Learned estimates of DFT results for materials that may not exist (not first-principles results).

[ML-r2SCAN+rVV10] melt-quenched amorphous La₁₃.₁Lu₁₂W₉.₃O₆₅.₆ (remark: a learned potential made the glass): mass density ρm = 7.3 g/cm3
[ML-r2SCAN+rVV10 with HSE06 band edges] TiN(001)/β-YF3-type YF₃(001): electron Schottky barrier = 2.9 eV